Estimated by a model fitted to DFT

Q: What does ML-r2SCAN+rVV10 give for a film of Ac2O3 (01-11) on AgYTe2 (101)?
A: The ideal work of separation (W_sep) is 1.13 J m-2.

Q: What does ML-r2SCAN+rVV10 give for Pm-3m NdZn(110) on Pm-3m SmRh(110)?
A: The ideal work of separation (W_sep) is 2.31 J m-2.

Q: What does ML-r2SCAN+rVV10 give for a film of Ag (100) on AlInP2 (001) [zincblende (100)] (remark: this method failed a lab check: work of separation)?
A: The ideal work of separation (W_sep) is 1.25 J m-2.

Task: estimate the ML-r2SCAN+rVV10 result for a film of SrHg (111) on ScAl3 (111).
Answer: ideal work of separation (W_sep) 1.73 J m-2

Task: estimate the ML-r2SCAN+rVV10 result for a film of V (110) on ZnAl2O4 (110) (remark: this method failed a lab check: work of separation).
Answer: ideal work of separation (W_sep) 2.61 J m-2

Q: What does ML-r2SCAN+rVV10 give for a film of Ta4N5 (001) on TbN (100) (remark: this method failed a lab check: work of separation)?
A: The ideal work of separation (W_sep) is 3.15 J m-2.

Q: What does ML-r2SCAN+rVV10 give for P-3m1 TiTe2(0001) on Pm-3m NbIr3(110)?
A: The ideal work of separation (W_sep) is 2.07 J m-2.

Q: What does ML-r2SCAN+rVV10 give for Fm-3m PtIn2(111) on Cmcm Nb2B3(010)?
A: The ideal work of separation (W_sep) is 2.67 J m-2.

Task: estimate the ML-r2SCAN+rVV10 result for a film of YB6 (110) on VFeSb (110) (remark: this method failed a lab check: work of separation).
Answer: ideal work of separation (W_sep) 3.67 J m-2

Q: What does ML-r2SCAN+rVV10 give for a film of FeCo (110) on SiGe (110) (remark: this method failed a lab check: work of separation)?
A: The ideal work of separation (W_sep) is 3.14 J m-2.

Task: estimate the ML-r2SCAN+rVV10 result for a film of LaNi2 (111) on Sr4P2O (101) (remark: this method failed a lab check: work of separation).
Answer: ideal work of separation (W_sep) 1.28 J m-2

Q: What does ML-r2SCAN+rVV10 give for Hf (0001) on a KCl (001) substrate (remark: this method failed a lab check: a work of adhesion's change between two substrates)?
A: The separation work is 0.53 J m-2.

Task: estimate the ML-r2SCAN+rVV10 result for a film of MoP (10-10) on TaNi3 (010).
Answer: ideal work of separation (W_sep) 4.27 J m-2

Q: What does ML-r2SCAN+rVV10 give for a film of Rb2S3 (110) on Cu2MgSiS4 (010)?
A: The ideal work of separation (W_sep) is 0.45 J m-2.

Q: What does ML-r2SCAN+rVV10 give for P42/mnm MoO2(101) on R-3m B6O(01-12) (remark: this method failed a lab check: work of separation)?
A: The ideal work of separation (W_sep) is 3.81 J m-2.

Task: estimate the ML-r2SCAN+rVV10 result for a film of Cr2AlC (0001) on ScS (100).
Answer: ideal work of separation (W_sep) 2.42 J m-2

Task: estimate the ML-r2SCAN+rVV10 result for TiN (001) on a Mo-terminated Mo3Si (001) substrate (remark: this method has passed no lab check, and failed one on pairs that react).
Answer: separation work 2.37 J m-2

Task: estimate the ML-r2SCAN+rVV10 result for P63/mmc Hf(10-10) on Fm-3m Cu(110).
Answer: ideal work of separation (W_sep) 3.61 J m-2

Q: What does ML-r2SCAN+rVV10 give for a film of TiTe2 (0001) on LaTe (100)?
A: The ideal work of separation (W_sep) is 1.11 J m-2.

Q: What does ML-r2SCAN+rVV10 give for Fd-3m Co3O4(111) on P63/mmc K3P(10-10)?
A: The ideal work of separation (W_sep) is 1.83 J m-2.

Task: estimate the ML-r2SCAN+rVV10 result for a film of NbSe3 (001) on CoAl (110).
Answer: ideal work of separation (W_sep) 1.69 J m-2

Task: estimate the ML-r2SCAN+rVV10 result for Co(0001) on V-ended V3Si(001) (A15 structure) (remark: this method has passed no lab check, and failed one on pairs that react).
Answer: separation work 4.14 J m-2

Q: What does ML-r2SCAN+rVV10 give for a film of Be (0001) on AlB2-type YSi2 (11-20)?
A: The ideal work of separation (W_sep) is 1.94 J m-2.

Q: What does ML-r2SCAN+rVV10 give for a film of Mg (0001) on RuAl (110)?
A: The ideal work of separation (W_sep) is 2.74 J m-2.